Estimated by a model fitted to DFT

When a complex of a Li substitutional on Mg and an In substitutional on Mg in rocksalt MgO is calculated with ML-estimated HSE06 (remark: shallow levels aren't counted), the charge-state transition level (+1/0) referenced to the VBM is 0.01 eV.
We ran ML-predicted HSE06 on Be on Al's site next to Ge on Al's site in α-Al2O3 (R-3c) (remark: shallow levels aren't counted) and found that its charge-state transition level (0/−2) under the CBM is 2.03 eV.
When a complex of interstitial Ni and interstitial Mn in alpha-Ge is calculated with ML-predicted HSE06 (remark: shallow levels aren't counted), the charge-state transition level (+2/+1) referenced to the VBM is 0.15 eV.
We ran ML-HSE06 on Ag on Cd's site next to Ti on Cd's site in zinc-blende CdTe (F-43m) and found that its E_b (energy cost of separating the pair) for neutral pair from neutral constituents is 1.02 eV.
When a complex of a Na substitutional on Sn and a Ba substitutional on Sn in α-OSn is calculated with estimated HSE06 (remark: shallow levels aren't counted), the charge-state transition level (0/−1) under the CBM is 0.39 eV.
When a complex of interstitial N and a Mg substitutional on Ga in ZB AsGa is calculated with ML-HSE06, the E_b (energy cost of separating the pair) for Mg_Ga′ + Nᵢ× ⇌ (Mg_Ga-Nᵢ)′ is 0.37 eV.
We ran surrogate HSE06 on Ca on Zr's site next to interstitial K in HfZrO4 (Pc) (an ordered alloy) and found that its E_b (energy cost of separating the pair) for Ca_Zr× + Kᵢ• ⇌ (Ca_Zr-Kᵢ)• is 0.41 eV.
When a complex of interstitial Na and interstitial K in wurtzite BeO (P6₃mc) is calculated with ML-HSE06, the E_b (energy cost of separating the pair) for Fermi level at the conduction band minimum is 0.4 eV.
When diffusion of interstitial S in O₄SiZr (I4₁/amd) (zircon-type, charge state -2) is calculated with ML-HSE06, the migration barrier is 0.35 eV.
We ran ML-predicted HSE06 on a complex of a Ba substitutional on Ga and an As substitutional on Ga in GaInO₄Zn (P2/m) (atomically ordered alloy) and found that its E_b (energy cost of separating the pair) for As_Ga•• + Ba_Ga× ⇌ (As_Ga-Ba_Ga)•• is 0.42 eV.
We ran ML-HSE06 on Li on B's site next to interstitial Na in BN (F-43m) and found that its E_b (energy cost of separating the pair) for Li_B× + Naᵢ• ⇌ (Li_B-Naᵢ)• is 1.22 eV.
When a complex of a Sc substitutional on Si and a Pd substitutional on C in 4H-CSi is calculated with surrogate HSE06 (remark: shallow levels aren't counted), the charge-state transition level (+1/0) referenced to the VBM is 1.09 eV.
We ran ML-estimated HSE06 on a complex of interstitial Ni and a Si substitutional on Al in wurtzite AlN and found that its E_b (energy cost of separating the pair) for Si_Al• + Niᵢ× ⇌ (Si_Al-Niᵢ)• is 0.2 eV.
We ran ML-predicted HSE06 on a complex of interstitial H and a C substitutional on Si in HfO₄Si (I4₁/amd) and found that its E_b (energy cost of separating the pair) for C_Si× + Hᵢ• ⇌ (C_Si-Hᵢ)• is 1.17 eV.
When a complex of interstitial Fe and an Y substitutional on Si in beta-N₄Si₃ is calculated with estimated HSE06 (remark: shallow levels aren't counted), the charge-state transition level (+2/+1) referenced to the VBM is 0.72 eV.
We ran ML-predicted HSE06 on a complex of a Ti substitutional on In and a Be substitutional on In in bixbyite In₂O₃ and found that its E_b (energy cost of separating the pair) for Be_In′ + Ti_In• ⇌ (Be_In-Ti_In)× is 0.48 eV.
When In on Ge's site next to Sc on Ge's site in rutile GeO2 (P42/mnm) is calculated with ML-predicted HSE06, the E_b (energy cost of separating the pair) for neutral pair from neutral constituents is 0.61 eV.
When diffusion of interstitial S in O₃Sc₂ (Ia3̄) (bixbyite, charge state -2) is calculated with ML-r2SCAN, the migration barrier is 1.85 eV.
When a complex of interstitial Co and a Ti substitutional on Ga in β-Ga₂O₃ is calculated with surrogate HSE06 (remark: shallow levels aren't counted), the charge-state transition level (+3/+2) referenced to the VBM is 2.06 eV.
When a complex of a Ga-on-Sb antisite and a Fe substitutional on Ga in zincblende GaSb (F4̄3m) is calculated with surrogate HSE06, the E_b (energy cost of separating the pair) for neutral pair from neutral constituents is 0.55 eV.
When a complex of a native O interstitial and a Be substitutional on Si in alpha-quartz O₂Si is calculated with ML-predicted HSE06, the E_b (energy cost of separating the pair) for Be_Si′′ + Oᵢ′′ ⇌ (Be_Si-Oᵢ)′′′′ is -2.61 eV.
When a complex of a Mg substitutional on Ti and a Fe substitutional on Ti in rutile O₂Ti is calculated with surrogate HSE06, the E_b (energy cost of separating the pair) for Fe_Ti′′ + Mg_Ti′′ ⇌ (Fe_Ti-Mg_Ti)′′′′ is -0.24 eV.
When diffusion of Y-site Mn via Y vacancies in O₃Y₂ (Ia3̄) (bixbyite, charge state -3) is calculated with estimated HSE06, the migration barrier is 2.35 eV.
When a vacancy of Ge next to interstitial N in zinc-blende SiGe (F-43m) (an ordered alloy) is calculated with surrogate HSE06 (remark: shallow levels aren't counted), the charge-state transition level (0/−1) under the CBM is 0.65 eV.
When Sr on Zn's site next to a vacancy of Zn in wurtzite ZnO (P63mc) is calculated with ML-predicted HSE06, the E_b (energy cost of separating the pair) for Sr_Zn× + V_Zn× ⇌ (Sr_Zn-V_Zn)× is 0.86 eV.
When a complex of a Lu substitutional on Hf and a La substitutional on Hf in HfO₂ (Pca2₁) is calculated with ML-predicted HSE06, the E_b (energy cost of separating the pair) for neutral pair from neutral constituents is 0.73 eV.
When a complex of Ga at a substitutional site and Ag at a substitutional site in diamond cubic Si is calculated with ML-predicted HSE06 (remark: shallow levels aren't counted), the charge-state transition level (+1/0) referenced to the VBM is 0.12 eV.
When C on S's site next to interstitial Fe in 2H-MoS2 (P63/mmc) is calculated with ML-estimated HSE06, the E_b (energy cost of separating the pair) for neutral pair from neutral constituents is 2.56 eV.
We ran estimated HSE06 on a complex of interstitial Cu and interstitial Co in wurtzite GaN and found that its E_b (energy cost of separating the pair) for Coᵢ•• + Cuᵢ• ⇌ (Coᵢ-Cuᵢ)••• is -0.55 eV.
We ran ML-predicted r2SCAN on diffusion of interstitial Cr in TeZn (F4̄3m) (zinc-blende, charge state +3) and found that its migration barrier is 1.06 eV.
When a complex of a Cl substitutional on O and a Cd substitutional on Si in sinoite (N₂OSi₂) is calculated with estimated HSE06, the E_b (energy cost of separating the pair) for Fermi level at the valence band maximum is 1.09 eV.
We ran surrogate HSE06 on Li on Zr's site next to Ti on Zr's site in monoclinic ZrO2 (P21/c) (remark: shallow levels aren't counted) and found that its charge-state transition level (0/−1) under the CBM is 4.2 eV.